{"formula": "Ba2Ta6Mn4MoO24", "sg": "P42/mcm", "xc": "ML-r2SCAN+U", "basal-plane hole effective mass [m₀]": 4.1}
{"formula": "Li2ZnO4", "sg": "I41/amd", "xc": "ML-r2SCAN meta-GGA", "basal-plane hole effective mass [m₀]": 2.59}
{"formula": "SrSn3Te4", "sg": "R-3m", "xc": "ML-r2SCAN+rVV10", "basal-plane hole effective mass [m₀]": 0.105}
{"formula": "Sr3PdSn2O9", "sg": "P-3m1", "xc": "ML-r2SCAN meta-GGA", "basal-plane hole effective mass [m₀]": 3.1}
{"formula": "Ca4V2O9", "sg": "P-3c1", "xc": "ML-r2SCAN meta-GGA", "basal-plane hole effective mass [m₀]": 7.0}
{"formula": "SnPtTeO6", "sg": "P-31c", "xc": "ML-r2SCAN meta-GGA", "basal-plane hole effective mass [m₀]": 4.5}
{"formula": "RbCaVCl6", "sg": "P312", "xc": "ML-r2SCAN+U+rVV10", "basal-plane hole effective mass [m₀]": 11.0}
{"formula": "Cs3LiTeO6", "sg": "R-3c", "xc": "ML-r2SCAN meta-GGA", "basal-plane hole effective mass [m₀]": 11.6}
{"formula": "HfZrTa2P6O24", "sg": "I-42m", "xc": "ML-r2SCAN meta-GGA", "basal-plane hole effective mass [m₀]": 10.6}
{"formula": "MgZnSe2", "sg": "I-42d", "xc": "ML-r2SCAN meta-GGA", "basal-plane hole effective mass [m₀]": 0.97}
{"formula": "Tl2PtIBrCl2", "sg": "I4mm", "xc": "ML-r2SCAN+rVV10", "basal-plane hole effective mass [m₀]": 1.10}
{"formula": "Cu4Zr7S16", "sg": "R3m", "xc": "ML-r2SCAN+rVV10", "basal-plane hole effective mass [m₀]": 1.09}